compound; functional; remark; formation energy per atom (E_form) [eV atom⁻¹]
(Bi₂O₃)₀.₄₁₈(CaO)₀.₄₂₆(TeO₂)₀.₁₅₆ glass; ML-r2SCAN+rVV10; a learned potential made the glass; -1.7